* indium telluride In₂Te₅ in Pnnm, #58: ML-r2SCAN+rVV10 incompressibility 20.2 GPa
* Fe₇Co intermetallic in I4/mmm, #139: ML-r2SCAN meta-GGA electron-phonon resistivity at 300 K 8.0 μΩ cm
* CrRu₆Ga₅ intermetallic in Immm, #71, (112)-oriented surface: ML-r2SCAN meta-GGA electron work function 4.71 eV
* K2W3O9(TeO3) in P31c, Te and W on each other's sites, charge: 0: ML-r2SCAN meta-GGA formation energy of a pair of neighbouring anti-site defects 1.67 eV